Approximate values from a learned model for real and hypothetical materials (not first-principles results):

We ran ML-r²SCAN on TaHo2Sb [P42/mmc] and found that its interband ε2 (1.5 eV) is 20.6.

We ran ML-r²SCAN on Mg15Sc12InB2 [P4/mmm] and found that its interband ε2 (1.5 eV) is 25.6.

We ran ML-r²SCAN on YZr3Zn4CoAg [C2/m] and found that its interband ε2 (1.5 eV) is 26.4.

When Sr2Sc3SnGe4 [P-4m2] is calculated with ML-r²SCAN, the interband ε2 (1.5 eV) is 16.0.

We ran ML-r²SCAN on Lu3Mg3Pd2In [P-62m] and found that its interband ε2 (1.5 eV) is 24.3.

We ran ML-r²SCAN on ZrMgSb [P4/nmm] and found that its interband ε2 (1.5 eV) is 10.1.

We ran ML-r²SCAN on NbNi2ZnC [P4/mmm] and found that its interband ε2 (1.5 eV) is 20.6.

When Ni3RhMg2 [P4/mmm] is calculated with ML-r²SCAN, the interband ε2 (1.5 eV) is 27.4.

When HfGaAl [Imma] is calculated with ML-r²SCAN, the interband ε2 (1.5 eV) is 32.0.

We ran ML-r²SCAN on YMgCo4 [F-43m] and found that its interband ε2 (1.5 eV) is 30.8.

We ran ML-r²SCAN on PrCu6O8 [Fm-3m] and found that its interband ε2 (1.5 eV) is 4.89.

When CuAu6B [P4/mmm] is calculated with ML-r²SCAN, the interband ε2 (1.5 eV) is 12.3.

When Sr3GaSb3Pt2 [P-6m2] is calculated with ML-r²SCAN, the interband ε2 (1.5 eV) is 13.2.

When Sc4MnCu3 [P4/mmm] is calculated with ML-r²SCAN, the interband ε2 (1.5 eV) is 8.9.

We ran ML-r²SCAN on Hf4MoGa [C2/m] and found that its interband ε2 (1.5 eV) is 26.7.

When In6Cu9Sn12PdPt2 [P-4m2] is calculated with ML-r²SCAN, the interband ε2 (1.5 eV) is 25.6.

When ordered Zr12.5Ti12.5Ga6Ge9 [C2/m] is calculated with ML-r²SCAN, the interband ε2 (1.5 eV) is 25.1.

We ran ML-r²SCAN on MnAuS2 [R-3m] and found that its interband ε2 (1.5 eV) is 6.7.

When Hf3GaBe [P2/c] is calculated with ML-r²SCAN, the interband ε2 (1.5 eV) is 21.2.

We ran ML-r²SCAN on BaRh2IrGa4 [R-3m] and found that its interband ε2 (1.5 eV) is 19.0.

We ran ML-r²SCAN on KTiS2 [R3m] and found that its interband ε2 (1.5 eV) is 1.04.

When Ti6Mn2Co5Sb2P2 [P4/mmm] is calculated with ML-r²SCAN, the interband ε2 (1.5 eV) is 25.9.

When Ca3Ag2Al7 [R-3m] is calculated with ML-r²SCAN, the interband ε2 (1.5 eV) is 24.1.

We ran ML-r²SCAN on SrCuAs [P-6m2] and found that its interband ε2 (1.5 eV) is 1.60.